At the ML-r²SCAN level, ZrHfTiIr₂ [I4̄m2] shows a cohesive energy with spin-orbit coupling of 6.71 eV/atom.